Estimated by a model fitted to DFT

hexagonal TaB2(0001)/fcc Pb(100) interface
functional: estimated r2SCAN+rVV10
W_sep: 2.57 J m-2

cubic PtSn2(111)/tetragonal TeO2(100) interface
functional: estimated r2SCAN+rVV10
remark: this method failed a lab check: work of separation
W_sep: 0.7 J m-2

monoclinic InNbO4(010)/cubic BaTe(100) interface
functional: estimated r2SCAN+rVV10
W_sep: 1.25 J m-2

P63/mmc Mo2GaC(10-10) on F-43m ScPtSb(100)
functional: estimated r2SCAN+rVV10
remark: this method failed a lab check: work of separation
W_sep: 1.64 J m-2

Fm-3m SrO(100) on Fm-3m AgBr(100)
functional: estimated r2SCAN+rVV10
W_sep: 0.62 J m-2

Pnna SnWO4(010) on R-3 ZnPdF6(01-12)
functional: estimated r2SCAN+rVV10
W_sep: 1.97 J m-2

hexagonal LaGa2(10-12)/tetragonal AuI(001) interface
functional: estimated r2SCAN+rVV10
remark: this method failed a lab check: work of separation
W_sep: 1.37 J m-2

interface between Sc(0001) and NaF(110) (rock salt type)
functional: estimated r2SCAN+rVV10
remark: this method failed a lab check: a work of adhesion's change between two substrates
W_sep: 0.99 J m-2

interface between Li(110) and VB(101) (CrB type)
functional: estimated r2SCAN+rVV10
remark: this method has passed no lab check, and failed one on pairs that react
W_sep: 2.34 J m-2

hexagonal TiSe(10-10)/cubic YB12(100) interface
functional: estimated r2SCAN+rVV10
W_sep: 1.75 J m-2

tetragonal V3B2(100)/face-centered cubic Ag(111) interface
functional: estimated r2SCAN+rVV10
W_sep: 2.81 J m-2

rhombohedral MgTiO3(01-12)/cubic Si(110) interface
functional: estimated r2SCAN+rVV10
W_sep: 1.59 J m-2